According to an ML model of the study of adsorption in HSE06 (starting from r2SCAN's structures), a (103)-oriented Fe2Ge2Mg surface (space group I4/mmm) has an adsorption energy of CO by HSE06 of -1.2 eV.
According to ML-r2SCAN+rVV10, Ba4HgSe5Si2Te4 (space group P2_1/m) has a mean electron mass of 0.6 m_e.
According to ML-r2SCAN+rVV10, hexagonal WS2(0001) on a tetragonal Ga2AsP(001) [zincblende (100)] substrate (remark: this method failed a lab check) has a work of separation of 0.3 J/m².
According to ML-r2SCAN meta-GGA, MgPoF6 (space group R-3) has a hole mass of 4 m_e.